Calculated results with some random noise added

Calculations on the Ta$_{\mathrm{Hf}}$-V$_{\mathrm{Hf}}$ associate in HZO (Pc, no. 7) (an ordered alloy) with approximate HSE06 (remark: v_Hf can rearrange into a lower defect) yield a pairing energy for Ta$_{\mathrm{Hf}}^{•}$ + V$_{\mathrm{Hf}}$′′ → (Ta$_{\mathrm{Hf}}$-V$_{\mathrm{Hf}}$)′ (isolated defects minus complex) of 0.5 eV.
With approximate HSE06, we obtain for Pd interstitial migration in rhombohedral lithium tantalate (2+ charge state, unpaired electrons: 2) (remark: If the spin changes on the way, to 0 unpaired electrons, the barrier in r2SCAN could be as low as 1.75 eV; If the spin changes on the way, to 0 unpaired electrons, the barrier in HSE06 could be as low as 1.71 eV) a barrier to long-range migration in three dimensions of 2.17 eV.
Calculations on the Sc$_{\mathrm{Hf}}$-Ta$_{\mathrm{Hf}}$ associate in hafnium oxide (Pca2$_1$, no. 29) with approximate HSE06 (remark: some electrons of Sc_Hf–Ta_Hf(-6) may be the host's own; Sc_Hf–Ta_Hf(-6) may not be converged; some electrons of Ta_Hf(-5) may be the host's own; Ta_Hf(-5) may not be converged) yield a pairing energy for Sc$_{\mathrm{Hf}}$′ + Ta$_{\mathrm{Hf}}$′′′′′ → (Sc$_{\mathrm{Hf}}$-Ta$_{\mathrm{Hf}}$)′′′′′′ (isolated defects minus complex) of -0.69 eV.
With approximate HSE06, we obtain for the Si$_{\mathrm{As}}$-Li$_{\mathrm{i}}$ associate in ZB gallium arsenide a pairing energy for neutral defects (isolated defects minus complex) of 1.73 eV.
Calculations on Sn interstitial migration in rutile germanium dioxide (4+ charge state) with approximate r2SCAN yield an energy barrier for migration along [0 1 0] of 2.82 eV.
With approximate r2SCAN, we obtain for Co interstitial migration in tetragonal tin monoxide (1+ charge state, unpaired electrons: 2) a (0 0 1) in-plane migration barrier of 0.7 eV.
Calculations on the Si$_{\mathrm{C}}$-H$_{\mathrm{i}}$ associate in diamond (carbon) with approximate HSE06 (remark: Si_C–H_i(0) is lower with its parts further apart) yield a charge-state transition level (0/-) under the CBM of 2.02 eV.
Calculations on the F$_{\mathrm{i}}$-H$_{\mathrm{i}}$ associate in c-silicon with approximate HSE06 yield a pairing energy for neutral defects (isolated defects minus complex) of 1.86 eV.
Calculations on the N$_{\mathrm{O}}$-N$_{\mathrm{O}}$ associate in baddeleyite (zirconia) with approximate HSE06 (remark: N_O–N_O(+6) may not be converged) yield a charge-state transition level (6+/4+) referenced to the VBM of 0.65 eV.
With approximate HSE06, we obtain for the P$_{\mathrm{Se}}$-H$_{\mathrm{i}}$ associate in 2H-tungsten diselenide a pairing energy for neutral defects (isolated defects minus complex) of 2.58 eV.
Calculations on C on O's site in alpha-quartz SiO2 (P3221) with approximate HSE06 yield a charge-state transition level (0/-) referenced to the VBM of 5.15 eV.
Calculations on the N$_{\mathrm{O}}$-V$_{\mathrm{O}}$ associate in rutile tin dioxide (P4$_2$/mnm, no. 136) with approximate HSE06 yield a charge-state transition level (2+/+) referenced to the VBM of 1.24 eV.
With approximate HSE06, we obtain for diffusion of the Sn$_{\mathrm{Ti}}$-V$_{\mathrm{Ti}}$ complex in anatase titanium dioxide (4- charge state) (remark: The r2SCAN search in 96 sites also met a path whose top is at only about 2.1 eV) a barrier to long-range migration in three dimensions of 2.82 eV.
Calculations on P on Si's site next to Si on N's site in β-Si3N4 (P63/m) with approximate HSE06 (remark: P_Si–Si_N(0) can rearrange into a lower defect; P_Si–Si_N can rearrange into a lower defect) yield a pairing energy for neutral defects (isolated defects minus complex) of 4.51 eV.
With approximate HSE06, we obtain for B on C's site next to B on Si's site in 4H-SiC (P63mc) a pairing energy for neutral defects (isolated defects minus complex) of 1.57 eV.
Calculations on the As$_{\mathrm{N}}$-Fe$_{\mathrm{Ga}}$ associate in hexagonal gallium nitride with approximate HSE06 yield a pairing energy for As$_{\mathrm{N}}^{×}$ + Fe$_{\mathrm{Ga}}^{×}$ → (As$_{\mathrm{N}}$-Fe$_{\mathrm{Ga}}$)$^{×}$ (isolated defects minus complex) of 0.6 eV.
Calculations on S interstitial migration in zircon-type hafnium silicate (2- charge state) with approximate r2SCAN (remark: In r2SCAN a form with the displaced host atom further from the guest, or the host further rearranged, lies up to 0.7 eV below the lowest compact form) yield an energy barrier for migration along [0 0 1] of 0.22 eV.
With approximate HSE06, we obtain for the Al$_{\mathrm{Si}}$-N$_{\mathrm{O}}$ associate in disilicon dinitride oxide (Cmc2$_1$, no. 36) a charge-state transition level (0/-) referenced to the VBM of 1.48 eV.
Calculations on the Sn$_{\mathrm{In}}$-F$_{\mathrm{i}}$ associate in IGZO (P2/m, no. 10) (an ordered alloy) with approximate HSE06 (remark: Sn_In–F_i(0) is lower with its parts further apart; Sn_In–F_i can rearrange into a lower defect; F_i can rearrange into a lower defect) yield a pairing energy for neutral defects (isolated defects minus complex) of 2.5 eV.
Calculations on the Ge$_{\mathrm{Al}}$-Zr$_{\mathrm{Al}}$ associate in sapphire (alumina) with approximate HSE06 yield a pairing energy for Ge$_{\mathrm{Al}}$′ + Zr$_{\mathrm{Al}}^{•}$ → (Ge$_{\mathrm{Al}}$-Zr$_{\mathrm{Al}}$)$^{×}$ (isolated defects minus complex) of 1.38 eV.
With approximate HSE06, we obtain for the Li$_{\mathrm{Ga}}$-Zr$_{\mathrm{Ga}}$ associate in monoclinic gallium oxide a charge-state transition level (2+/+) referenced to the VBM of 0.75 eV.
With approximate HSE06, we obtain for the Cl$_{\mathrm{Te}}$-Cl$_{\mathrm{Te}}$ associate in zinc blende cadmium telluride (F-43m, no. 216) (remark: the host may rearrange around Cl_Te–Cl_Te(0)) a pairing energy for E$_F$ at the CBM (isolated defects minus complex) of 0.15 eV.
With approximate HSE06, we obtain for the F$_{\mathrm{O}}$-N$_{\mathrm{O}}$ associate in C-type yttrium oxide a charge-state transition level (3+/+) referenced to the VBM of 1.13 eV.
With approximate HSE06, we obtain for the Hf$_{\mathrm{Al}}$-S$_{\mathrm{N}}$ associate in wurtzite aluminum nitride a charge-state transition level (+/0) referenced to the VBM of 4.43 eV.